These calculated values have been blurred a little, so none is exact

At the approximate r2SCAN level, migration of the B_{C}–Vac_{C} pair in 4H-SiC in P6₃mc, #186 (q=+1) shows a 2D migration barrier in the (0 0 1) plane of 5.63 eV.
At the approximate HSE06 level, the complex formed by an Al atom occupying a B lattice site and a N vacancy defect in hexagonal BN shows a complex binding energy for neutral defects (isolated defects minus complex) of 2.78 eV.
At the approximate HSE06 level, Sn on Ga's site next to interstitial H in beta-Ga2O3 in C2/m shows a complex binding energy for (Sn_{Ga}-Hᵢ)²⁺ formed from Sn_{Ga}⁺ + Hᵢ⁺ (isolated defects minus complex) of -0.24 eV.
At the approximate HSE06 level, the complex formed by an Al atom occupying a Ga lattice site and a N vacancy defect in wurtzite GaN in P6₃mc, #186 shows a complex binding energy for (Al_{Ga}-Vac_{N})⁺ formed from Al_{Ga}⁰ + Vac_{N}⁺ (isolated defects minus complex) of -0.27 eV.
At the approximate HSE06 level, the complex formed by a Lu atom occupying a Hf lattice site and a Zr atom occupying a Hf lattice site in monoclinic HfO₂ shows a trap level Et − Ev (+/0) of 0.56 eV.
At the approximate HSE06 level, the complex formed by a B atom occupying a Si lattice site and an O vacancy defect in α-quartz SiO₂ shows a trap level Et − Ev (+/0) of 4.16 eV.
According to approximate r2SCAN, migration of the Sn_{Si}–Vac_{Si} pair in diamond-cubic Si in Fd3̄m, #227 (q=0) (remark: In r2SCAN, at the lowest form, the triplet lies only +0.04 eV from the closed shell before it relaxes, and it has a path only in the smaller cell) has a three-dimensional migration energy of 1.56 eV.
At the approximate HSE06 level, the complex formed by a Ge atom occupying an In lattice site and a Hf atom occupying an In lattice site in bixbyite In₂O₃ in Ia3̄, #206 shows a complex binding energy for Fermi level at the host's own trapped hole's level (isolated defects minus complex) of -0.66 eV.
At the approximate HSE06 level, In on Sn's site next to Zn on Sn's site in rutile SnO2 in P42/mnm (remark: the host may rearrange around In_Sn–Zn_Sn(0); the host may rearrange around In_Sn–Zn_Sn(-1)) shows an acceptor ionization energy (0/-) of 1.23 eV.
At the approximate HSE06 level, the complex formed by P on a lattice site and S on a lattice site in cubic C in Fd3̄m, #227 shows a trap level Et − Ev (2+/+) of 2.51 eV.
At the approximate HSE06 level, the complex formed by a Si atom occupying a Ga lattice site and a Sn atom occupying a Ga lattice site in zinc-blende GaAs in F4̄3m, #216 shows a complex binding energy for neutral defects (isolated defects minus complex) of -0.15 eV.
At the approximate HSE06 level, the complex formed by a C atom occupying an Al lattice site and a La atom occupying an Al lattice site in α-Al₂O₃ in R3̄c, #167 shows a trap level Et − Ev (-/2-) of 5.34 eV.
According to approximate r2SCAN, Mn migration by the interstitial mechanism in AlN in P63mc (wurtzite, charge +1) (remark: The lowest form's or the saddle's largest moves, in the smaller cell and then in HSE06, add up to over 0.8 Å, so HSE06's value is less sure; At the highest saddle the closed shell isn't the lowest electronic state; If the spin changes on the way, to 4 unpaired electrons, the barrier in r2SCAN could be as low as 0.92 eV; If the spin changes on the way, to 4 unpaired electrons, the barrier in HSE06 could be as low as 0.72 eV; If the spin changes on the way, to 2 unpaired electrons, the barrier in r2SCAN in the smaller cell could be as low as 1.69 eV) has a 2D migration barrier in the (0 0 1) plane of 3.28 eV.
According to approximate HSE06, migration of the Se_{Ge}–Vac_{Ge} pair in diamond-cubic Ge in Fd3̄m, #227 (q=-2) has a three-dimensional migration energy of 1.45 eV.
At the approximate HSE06 level, the complex formed by a W atom occupying a Mo lattice site and a Mo vacancy defect in 2H-MoS₂ in P6₃/mmc, #194 shows an acceptor ionization energy (0/-) of 0.68 eV.
According to approximate HSE06, interstitial He diffusion in zinc-blende BAs in F4̄3m, #216 (q=0) has a three-dimensional migration energy of 0.79 eV.